crystal & symmetry & case & theory & result \\
\hline
AgCu5Bi & P4/mmm & - & ML-r2SCAN & ⟨ε2^inter⟩ (800–2500 nm) 41 \\
RaS & Fm-3m & at 300 K & ML-r2SCAN+rVV10 & percentage share of four-phonon interactions in the scattering of heat-conducting phonons 13 \\